crystal  symmetry  functional  density of states at the Fermi level [per eV per atom]
In₂GaPdPt₃Au₂  P6₃mc  ML-DFT-r2SCAN  0.319
Sr₁₈MgIr₂O₆  P2  ML-r²SCAN+rVV10  0.377